Estimated by a model fitted to DFT

{"compound": "I-42d MgSiAs2(101) on I4/m Ga2Te5(121)", "method": "ML-r2SCAN+rVV10", "W_sep [J/m²]": 0.7}
{"compound": "Immm Sr2PdO3(101) on top of R-3m BaGeF6(01-12)", "method": "ML-r2SCAN+rVV10", "W_sep [J/m²]": 0.7}
{"compound": "P6/mmm TiB2(10-12) on top of Pnma SnS(100)", "method": "ML-r2SCAN+rVV10", "remark": "this method failed a lab check: work of separation", "W_sep [J/m²]": 2}
{"compound": "Pm-3m YbPd(110) on top of P-31c Ti6O(10-10)", "method": "ML-r2SCAN+rVV10", "W_sep [J/m²]": 2.8}
{"compound": "P4_2/mnm TaO2(100) on top of Pca2_1 ZrO2(210)", "method": "ML-r2SCAN+rVV10", "remark": "this method failed a lab check: work of separation", "W_sep [J/m²]": 2.2}
{"compound": "Fddd TiSi2(010) on top of Fmmm Rb2P3(111)", "method": "ML-r2SCAN+rVV10", "remark": "this method failed a lab check: work of separation", "W_sep [J/m²]": 1.1}
{"compound": "Imm2 Cu2GeTe3(010) on Cmcm NaAlF4(010)", "method": "ML-r2SCAN+rVV10", "remark": "this method failed a lab check: work of separation", "W_sep [J/m²]": 0.2}
{"compound": "P6_3/mmc PtSn(10-11) on top of Fm-3m LaSe(100)", "method": "ML-r2SCAN+rVV10", "W_sep [J/m²]": 2.1}
{"compound": "P-4m2 CdZnTe2(112) [zincblende (110)] on top of Pnma GeS(001)", "method": "ML-r2SCAN+rVV10", "W_sep [J/m²]": 0.2}
{"compound": "Pm-3m VRh3(110) on top of Pm-3m SrTiO3(100)", "method": "ML-r2SCAN+rVV10", "remark": "this method failed a lab check: work of separation", "W_sep [J/m²]": 2.5}
{"compound": "Li(110) on LaGaO3(010) (orthorhombic perovskite structure)", "method": "ML-r2SCAN+rVV10", "remark": "this method failed a lab check: a work of adhesion's change between two substrates", "W_sep [J/m²]": 3.2}
{"compound": "Fm-3m K2O(111) on top of C2/m Y2Si2O7(110)", "method": "ML-r2SCAN+rVV10", "W_sep [J/m²]": 0.8}
{"compound": "P6/mmm ScB2(0001) on R3m InSe(0001)", "method": "ML-r2SCAN+rVV10", "remark": "this method failed a lab check: work of separation", "W_sep [J/m²]": 1.9}
{"compound": "P4/nmm InBi(001) on top of Cmcm NiB(111)", "method": "ML-r2SCAN+rVV10", "W_sep [J/m²]": 0.8}
{"compound": "P6/mmm CoSn(0001) on P63/mmc Ti3Al(0001)", "method": "ML-r2SCAN+rVV10", "W_sep [J/m²]": 4.6}
{"compound": "Fm-3m Ag(111) on top of R32 Ni3S2(10-11)", "method": "ML-r2SCAN+rVV10", "W_sep [J/m²]": 1.4}
{"compound": "Pm-3m ZrRh3(110) on top of Pnma Sr3SiO(100)", "method": "ML-r2SCAN+rVV10", "remark": "this method failed a lab check: work of separation", "W_sep [J/m²]": 2.5}
{"compound": "Sr(111) on LaAlO3(10−14) (rhombohedral perovskite structure)", "method": "ML-r2SCAN+rVV10", "remark": "this method failed a lab check: a work of adhesion's change between two substrates", "W_sep [J/m²]": 1}
{"compound": "R-3m LiPb(10-11) on F-43m LiZnN(100)", "method": "ML-r2SCAN+rVV10", "remark": "this method failed a lab check: work of separation", "W_sep [J/m²]": 1.5}
{"compound": "F-43m InP(110) on top of F-43m CdTe(110)", "method": "ML-r2SCAN+rVV10", "W_sep [J/m²]": 0.5}
{"compound": "F-43m GaN(111)A on top of P6_3/mmc MoS2(0001)", "method": "ML-r2SCAN+rVV10", "W_sep [J/m²]": 0.7}
{"compound": "Fm-3m RbI(100) on top of P6_3mc AlN(11-20)", "method": "ML-r2SCAN+rVV10", "W_sep [J/m²]": 0.4}
{"compound": "P6/mmm NbB2(0001) on top of P2_12_12 Pd7Se4(110)", "method": "ML-r2SCAN+rVV10", "W_sep [J/m²]": 4.1}
{"compound": "F-43m Li2AgSb(110) on top of P-4m2 HgCdTe2(112) [zincblende (110)]", "method": "ML-r2SCAN+rVV10", "W_sep [J/m²]": 1.1}